- amorphous Ge85Cr15 oxide: ML-DFT-HSE06 (remark: a learned potential made the glass) predicted band gap including tail states 4.7 eV